Properties predicted by machine learning for possibly hypothetical materials (not simulated directly):

ML-r2SCAN+rVV10 predicts that nickel ditelluride/1L gallium selenide has an ideal work of separation (unrelaxed) of 0.26 J/m2.

ML-r2SCAN+rVV10 gives tin(101)/1L WSi2N4 an ideal work of separation (unrelaxed) of 0.29 J/m2.

ML-r2SCAN+rVV10 gives tantalum carbide (100)/1L titanium trisulfide an ideal work of separation (unrelaxed) of 0.99 J/m2.

ML-r2SCAN+rVV10 gives monolayer PbI2 on TiTe2 an ideal work of separation (unrelaxed) of 0.20 J/m2.